According to ML-r2SCAN+rVV10 with HSE06 band edges, CuBr(110) deposited on In₂Ge₂O₇(010) has a valence offset (film less substrate) of 2.7 eV.

At the ML-r2SCAN+rVV10 with HSE06 band edges level, Pnma Cd2GeAs4(001) on Pnma SrZrO3(010) shows a valence offset (film less substrate) of 2.5 eV.

According to ML-r2SCAN+rVV10 with HSE06 band edges, Na₂PtO₂(001) deposited on zinc-blende BN(110) has a valence offset (film less substrate) of 3.5 eV.

At the ML-r2SCAN+rVV10 with HSE06 band edges level, SrF₂(110) deposited on Ge₂Sb₂Te₅(0001) shows a valence offset (film less substrate) of -4.2 eV.

According to ML-r2SCAN+rVV10 with HSE06 band edges, GaSe(0001) (P6₃/mmc) deposited on CuGaS₂(110) has a valence offset (film less substrate) of 0.5 eV.

According to ML-r2SCAN+rVV10 with HSE06 band edges, BaSe(100) deposited on BeTe(100) has a valence offset (film less substrate) of -1.4 eV.

At the ML-r2SCAN+rVV10 with HSE06 band edges level, Ibam Ba2ZnBi2(010) on I41/amd HfSiO4(101) shows a valence offset (film less substrate) of 5.0 eV.

At the ML-r2SCAN+rVV10 with HSE06 band edges level, I4/mcm RbN3(001) on P31c Si3N4(10-10) shows a valence offset (film less substrate) of -0.3 eV.

At the ML-r2SCAN+rVV10 with HSE06 band edges level, Cu₂HgSiS₄(010) deposited on GaAs(111)B shows a valence offset (film less substrate) of -1.1 eV.

At the ML-r2SCAN+rVV10 with HSE06 band edges level, BaSiO₃(001) deposited on Ca₂Ge(001) shows a valence offset (film less substrate) of -5.3 eV.

At the ML-r2SCAN+rVV10 with HSE06 band edges level, Li₃As(0001) deposited on BAs(111)B shows a valence offset (film less substrate) of -0.7 eV.

According to ML-r2SCAN+rVV10 with HSE06 band edges, YAlO₃(001) deposited on TaON(11-1) has a valence offset (film less substrate) of -1.6 eV.

At the ML-r2SCAN+rVV10 with HSE06 band edges level, F-43m SiC(100) on Fm-3m SrF2(110) shows a valence offset (film less substrate) of 4.9 eV.

According to ML-r2SCAN+rVV10 with HSE06 band edges, MnTe(10-12) deposited on Cu₂ZnSnS₄(001), fit 3 has a valence offset (film less substrate) of 0.6 eV.

According to ML-r2SCAN+rVV10 with HSE06 band edges, P-3m1 Ge2Sb2Te5(0001) on P63/mmc MoSe2(0001), fit 2 has a valence offset (film less substrate) of 0.6 eV.

According to ML-r2SCAN+rVV10 with HSE06 band edges, F-43m ZnTe(110) on Fm-3m SnTe(110) has a valence offset (film less substrate) of -0.8 eV.